Values estimated by a neural network for materials that may not exist.

According to ML-r2SCAN, Fe4MoMn5 (P4/mmm) has a lowest free-carrier plasma energy of 1.38 eV.

At the ML-r2SCAN level, Ca2Rh4InGe3 (P-4m2) shows a lowest free-carrier plasma energy of 3.28 eV.

According to ML-r2SCAN, Sr$_{3}$PdAg (#63) has a lowest free-carrier plasma energy of 2.82 eV.

At the ML-r2SCAN level, HoZnSn (#194) shows a lowest free-carrier plasma energy of 1.89 eV.

According to ML-r2SCAN, ScAlBi2Ir2Rh (I4/mmm) has a lowest free-carrier plasma energy of 2.87 eV.

At the ML-r2SCAN level, La$_{3}$GaAlMg$_{2}$ (#44) shows a lowest free-carrier plasma energy of 1.82 eV.

At the ML-r2SCAN level, Ba$_{4}$Pt$_{2}$Ag$_{5}$ (#10) shows a lowest free-carrier plasma energy of 2.48 eV.

At the ML-r2SCAN level, Zr3Sn3PtAs2 (P-62m) shows a lowest free-carrier plasma energy of 2.39 eV.

At the ML-r2SCAN+rVV10 level, Ac3Al15Ir4Rh2 (Imm2) shows a lowest free-carrier plasma energy of 2.03 eV.

According to ML-r2SCAN, Sr$_{4}$Mg$_{3}$ (#147) has a lowest free-carrier plasma energy of 2.38 eV.

At the ML-r2SCAN level, ScPd$_{2}$Pt$_{3}$ (#8) shows a lowest free-carrier plasma energy of 3.18 eV.

At the ML-r2SCAN level, TaNb$_{4}$V (#9) shows a lowest free-carrier plasma energy of 3.99 eV.

At the ML-r2SCAN level, HfMg2GaIr2Pt2 (P4/nmm) shows a lowest free-carrier plasma energy of 3.74 eV.

According to ML-r2SCAN, Zr$_{6}$YbPt$_{2}$ (#38) has a lowest free-carrier plasma energy of 1.66 eV.

At the ML-r2SCAN level, MnIrPtHf (#20) shows a lowest free-carrier plasma energy of 2.62 eV.

At the ML-r2SCAN+U level, SrY$_{2}$Co$_{3}$O$_{9}$ (#160) shows a lowest free-carrier plasma energy of 1.49 eV.

At the ML-r2SCAN level, Zr4CN3 (I4/mmm) shows a lowest free-carrier plasma energy of 6.10 eV.

At the ML-r2SCAN level, Ba2AlGaPt8 (Amm2) shows a lowest free-carrier plasma energy of 2.24 eV.

According to ML-r2SCAN, BaIn$_{3}$F$_{12}$ (#167) has a lowest free-carrier plasma energy of 0.33 eV.

According to ML-r2SCAN, Ti$_{2}$Rh$_{5}$As (#55) has a lowest free-carrier plasma energy of 0.82 eV.

According to ML-r2SCAN, Zr2CN (P4/mmm) has a lowest free-carrier plasma energy of 6.04 eV.

At the ML-r2SCAN level, Y3Ag3Ga8 (Immm) shows a lowest free-carrier plasma energy of 2.43 eV.

According to ML-r2SCAN, Mg$_{2}$Sc$_{5}$CuGe$_{4}$ (#136) has a lowest free-carrier plasma energy of 1.49 eV.

According to ML-r2SCAN, Th$_{2}$Re$_{3}$B$_{7}$ (#54) has a lowest free-carrier plasma energy of 1.47 eV.